These calculated values have been blurred a little, so none is exact

approximate HSE06 predicts that the +3 state of interstitially diffusing Ru in ZnO (P63mc) (wurtzite, unpaired electrons: 1) (remark: The search reached its limit of time before it had tried every likely hop, so a lower path is likelier than usual) has an activation energy for migration (in all three dimensions) of 1.14 eV.
approximate HSE06 gives a single N atom replacing O adjacent to N at a site normally held by O in InGaZnO4 (P2/m) (an ordered alloy) a transition level above valence band (+1/-1) of 2.38 eV.
approximate HSE06 predicts that the N_O-F_i complex in bixbyite In2O3 (remark: N_O–F_i(+4) can rearrange into a lower defect; N_O–F_i(+4) may not be converged; N_O–F_i(+3) can rearrange into a lower defect; N_O–F_i(+3) is lower with its parts further apart; N_O–F_i can rearrange into a lower defect) has a transition level above valence band (+4/+3) of 0.53 eV.
approximate HSE06 gives a complex of P on the Si site and an extra, interstitial H atom in 3C-SiC a binding energy of the complex formed via P_Si(+1) + H_i(-1) → P_Si–H_i(0) of 0.12 eV.